Neural-network predictions for materials that may not exist (not first-principles results)

ML-r²SCAN+rVV10 with HSE06 band edges predicts that Se on As's site in K3Ag3As2 in R-3m (remark: further charges may be stable) has an acceptor ionization energy (-1/0) of 1.7 eV.